Compound & Functional & Interfacial energy γ [J/m^2] \\
\hline
Pt$_2$Si–α-Ga$_2$O$_3$ (0001) interface & ML-r2SCAN & 0.42 \\
Ni4B3 on Ga2AsP(110) & ML-r2SCAN & 1.19 \\
NiAl on InGaP2(001) & ML-r2SCAN & 1.06 \\
Hf3Si2 on ZnS(001) & ML-r2SCAN & 0.22 \\
Nb$_3$Pt–AlN (10-10) interface & ML-r2SCAN & 2.26 \\
Ho–InAs (110) interface & ML-r2SCAN & -3.51 \\
PdSi on BeTe(110) & ML-r2SCAN & 0.98 \\
Rh$_2$P–ZnS (001) interface & ML-r2SCAN & 1.30 \\
ScIr–GaN (10-10) interface & ML-r2SCAN & 0.54 \\
LaZn on GaP(001) & ML-r2SCAN & -1.64 \\
WIr$_3$–AlN (10-10) interface & ML-r2SCAN & 3.01 \\
Ta$_2$C–GaP (001) interface & ML-r2SCAN & 1.02 \\
ZrNi$_3$–AlGaSb$_2$ (001) interface & ML-r2SCAN & 0.75 \\
Zr$_2$Ga–Si (111) interface & ML-r2SCAN & -0.19 \\
Tm–ZnO (0001) interface & ML-r2SCAN & -7.10 \\
RuGa–Ga$_2$AsP (110) interface & ML-r2SCAN & 0.80 \\
Zr$_2$Rh–AlP (001) interface & ML-r2SCAN & -0.09 \\
Mg2Au on GaSb(110) & ML-r2SCAN & 0.48 \\
NbCrN on diamond(111) & ML-r2SCAN & 2.48 \\
Y$_3$Si$_5$–BP (001) interface & ML-r2SCAN & 0.63 \\
VPt–Cd$_2$SeTe (110) interface & ML-r2SCAN & 1.13 \\
Rh$_2$Ge–H-terminated diamond (001) interface & ML-r2SCAN & 1.60 \\
InBi–Ga$_2$AsSb (001) interface & ML-r2SCAN & 0.36 \\
BePd on CdSe(10-10) & ML-r2SCAN & 0.79 \\